Estimated by a model fitted to DFT

Compound  Space group  Case  Method  Remark  Transition level above valence band (0/-1) [eV]
CaF2  Fm-3m  first-neighbour pair formed by one F atom in an interstitial position and an interstitial C atom  ML-HSE06  shallow levels aren't counted  5.43